Estimates for ideal, clean interfaces

RuAl (110) on MgO (001) (rock salt type); ML-predicted r²SCAN+rVV10 (remark: this method failed a lab check: a work of adhesion's change between two substrates); separation work 0.95 J m⁻²
P-62m Pd2Si (11-21) deposited on Pmn21 WTe2 (001); ML-predicted r²SCAN+rVV10; ideal work of separation (W_sep) 0.82 J m⁻²
La (111) on LaAlO3 (10−10) (rhombohedral perovskite type); ML-predicted r²SCAN+rVV10 (remark: this method failed a lab check: a work of adhesion's change between two substrates); separation work 1.57 J m⁻²
Fd-3m Ca2Ta2O7 (100) deposited on Pnma Sr3GeO (010); ML-predicted r²SCAN+rVV10; ideal work of separation (W_sep) 2.51 J m⁻²